Estimated by a model fitted to DFT

Crystal	Functional	W$_{sep}$ [J m-2]
tetragonal TaO$_2$(101) grown on orthorhombic PtSi(100)	estimated r2SCAN+rVV10	2.08